Formula; Symmetry; Case; Theory; Remark; Result
Y3RuAl3Si2; P-62m; -; ML-r²SCAN; -; predicted bandgap energy 0.0 eV
rock salt-structured NbN (110)–Al (111) interface; -; -; ML-r2SCAN+rVV10; this method failed a lab check; W_sep 2.9 J/m²
single-layer Bi₂Se₃/V (110) interface; -; -; ML-r2SCAN+rVV10 with HSE06 band edges; this method failed a lab check; n-type barrier height -0.4 eV
MgHBO₂; C2; -; ML-HSE; -; predicted bandgap energy 6.5 eV
Ba₂CaBi₂(101̄0) surface; P3̄m1; from the bulk band edges; ML-HSE; -; valence band maximum below the vacuum level 2.6 eV
CoSi contact on ZnTe (001); -; -; ML-r²SCAN; -; energy per unit interface area 1.9 J/m²
two-layer DySbSe₃ slab; -; -; ML-r2SCAN+rVV10; this method failed a lab check; work of separation W_sep 0.29 J/m²
AgScO₂ (011̄2)/AgGaTe₂ (101); -; -; ML-r2SCAN+rVV10 with HSE06 band edges; -; band offset VBM(AgScO₂) − VBM(AgGaTe₂) -1.6 eV
Mg7HgZn8Si16As32; I-4; -; ML-r2SCANh; -; enthalpy of formation -0.3 eV/atom
TaHf₅(101̄0) surface; P6̄2m; -; ML-r²SCAN; -; surface energy γ 2.1 J/m²
CuAlO2; P63/mmc; (10-13) surface; ML-r²SCAN; -; valence band maximum below the vacuum level 4.7 eV
WCrGa₂B₂(120) surface; Pmn2₁; -; ML-r²SCAN; -; E_vac − E_F 4.6 eV